Q: What does an ML model of a learned potential give for Si–Sr–Y–O–N glass (23.6 at.% Si, 7.9 at.% Sr, 6 at.% Y, 59.4 at.% O and 3.1 at.% N)?
A: The density is 3.30 g/cm³.

Task: estimate the ML-r2SCAN result for Al1 Ba24 O40 V7 (101) [I4̄m2, no. 119].
Answer: surface energy 0.64 J/m²

Q: What does ML-r2SCAN give for Cu1 Ge2 Hf2 (001) [P4/mbm, no. 127]?
A: The work function is 4.45 eV.

Task: estimate the ML-r²SCAN+rVV10 result for Ti–Si–Zr–O glass (18.7 at.% Ti, 9.3 at.% Si, 5.3 at.% Zr and 66.7 at.% O) (remark: a learned potential made the glass).
Answer: Young's modulus 100 GPa

Task: estimate the ML-r2SCAN result for Cu1 N1 Zr2 [Cmcm, no. 63].
Answer: predicted band gap 0.00 eV

Task: estimate the ML-r2SCAN result for O2 Pt1 V1 [P6₃/mmc, no. 194].
Answer: shear modulus 104 GPa

Task: estimate the ML-RPBE result for C1 Co3 Ta3 (111) [Fd3̄m, no. 227].
Answer: adsorption energy of O by RPBE -2.24 eV

Q: What does ML-r²SCAN+rVV10 give for In1 Zr3 (120) [P4₂/n, no. 86]?
A: The work function is 3.87 eV.

Q: What does ML-r2SCAN give for GdMoO4Cl [P-1] (remark: without LO-TO splitting)?
A: The top optical phonon is 972 cm⁻¹.

Task: estimate the ML model of a dielectric-dependent hybrid with spin–orbit coupling result for β-AlInₓGa₁₋ₓO₃ (x = 0.25)/β-Al₀.₅In₀.₂₅Ga₁.₂₅O₃, coherently strained to (2̄01)-oriented β-Al₁.₅In₀.₂₅Ga₀.₂₅O₃ (remark: this method failed a lab check).
Answer: electron barrier from the first layer into the second -0.36 eV

Q: What does ML-r2SCAN give for F5 Hg1 Tc1 (100) [Pbcm, no. 57] (from the bulk band edges)?
A: The ionization potential is 6.62 eV.

Q: What does ML-r2SCAN give for the Rh(O) alloy at 400 K?
A: The free energy of segregation to grain boundaries is -1.22 eV.

Q: What does ML-r²SCAN+rVV10 give for Bi–Ta–O glass (24.1 at.% Bi, 11.3 at.% Ta and 64.5 at.% O) (remark: a learned potential made the glass)?
A: The Young's modulus is 58 GPa.

Q: What does ML-r2SCAN give for Ag3 Au4 Mn2 [C2/m, no. 12]?
A: The energy of formation is -0.15 eV per atom.

Task: estimate the ML-r²SCAN+rVV10 result for the neutral Vac_Zn defect in Ag1 Cd1 Te3 Zn1 [P3̄m1, no. 164] (Zn-rich conditions).
Answer: defect formation energy 1.87 eV

Q: What does ML-r2SCAN give for Ag1 Br2 Na1 [P2₁/c, no. 14]?
A: The electronic permittivity by r2SCAN is 3.56.

Q: What does ML-r2SCAN give for Na10 Sn12 Y1 [I4̄3m, no. 217]?
A: The electronic permittivity is 13.9.

Q: What does ML-r2SCAN give for Al–Si–O–N glass (23.5 at.% Al, 17 at.% Si, 39.9 at.% O and 19.6 at.% N) (remark: a learned potential made the glass)?
A: The formation energy is -2.34 eV/atom.

Task: estimate the ML-r²SCAN with HSE06's shift result for ZnAsTe glass (atomic ratio Zn:As:Te = 29:38:33) (remark: a learned potential made the glass; this method failed a lab check).
Answer: predicted Tauc gap 0.99 eV

Task: estimate the ML-r2SCAN result for Hf5 N16 Np3 U3 Zr5 [P4̄2m, no. 111].
Answer: bulk modulus 213 GPa

Task: estimate the ML-PBEsol result for Bi1 Cr1 Hf3 P1 [Pmn2₁, no. 31].
Answer: resistivity at 300 K 97 μΩ cm

Q: What does ML-r2SCAN give for BeCdMoWS6 [Pna21] (at 300 K)?
A: The isotopically pure lattice thermal conductivity is 7.4 W/(m K).

Task: estimate the ML-r²SCAN+rVV10 result for amorphous Al59Si20Y21 oxide (remark: a learned potential made the glass).
Answer: Young's modulus 118 GPa

Q: What does ML-r2SCAN give for the (101) surface of CrPdO4 [I41/a]?
A: The ionization potential is 6.79 eV.